# A fitted model's guesses for real and hypothetical materials

Crystal & Functional & Remark & Density [g/cm³] \\
\hline
amorphous Te$_{34}$Si$_{27}$Ge$_{23}$Se$_{16}$ & ML-r2SCAN+rVV10 & a learned potential made the glass & 4.4 \\
amorphous Ge$_{51}$S$_{49}$ & ML-r2SCAN+rVV10 & a learned potential made the glass & 3.7 \\